Estimates for ideal, clean interfaces

P-31m Ta2N(10-10) on Fm-3m Ni(111) / estimated r2SCAN+rVV10 / work of separation 4.08 J/m²